Machine-learning estimates, not calculations

estimated r2SCAN+rVV10 predicts that NdMg2(111) (Fd-3m) deposited on MgPd(100) (Pm-3m) has a work of separation of 2.87 J/m². estimated r2SCAN+rVV10 gives Pd3S(111) (Cmcm) deposited on GaN(110) (F-43m) (remark: this method failed a lab check: work of separation) a work of separation of 2.03 J/m². estimated r2SCAN+rVV10 predicts that V3B4(001) (Immm) deposited on WB2(0001) (P63/mmc) has a work of separation of 5.56 J/m². estimated r2SCAN+rVV10 gives Co(100) (Fm-3m) deposited on Ta2C(0001) (P-3m1) a work of separation of 5.29 J/m². estimated r2SCAN+rVV10 gives Pm-3m ZrRh3(100) on Pm-3m Ti3InN(100) a work of separation of 4.54 J/m². estimated r2SCAN+rVV10 gives the La(001)/LaGaO3(100) (orthorhombic perovskite structure) interface (remark: this method failed a lab check: a work of adhesion's change between two substrates) a work of separation of 2.16 J/m². estimated r2SCAN+rVV10 gives the Au(111)/Ta2O5(110) (B-type pentoxide structure) interface (remark: this method failed a lab check: a work of adhesion's change between two substrates) a work of separation of 0.73 J/m². estimated r2SCAN+rVV10 gives CuAl(11-2) (C2/m) deposited on Cr(100) (Im-3m) a work of separation of 2.8 J/m². estimated r2SCAN+rVV10 gives Fd-3m Ge(111) on Cmcm BaZnOS(011) a work of separation of 0.99 J/m². estimated r2SCAN+rVV10 predicts that SiC2N4(100) (Pn-3m) deposited on TbNiSb(110) (F-43m) has a work of separation of 1.28 J/m². estimated r2SCAN+rVV10 gives Ga2O3(01-12) (R-3c) deposited on Ta2O5(110) (C2/c) a work of separation of 1.24 J/m². estimated r2SCAN+rVV10 predicts that Li(110) (Im-3m) deposited on MnO(100) (Fm-3m) (remark: this method failed a lab check: work of separation) has a work of separation of 1.37 J/m².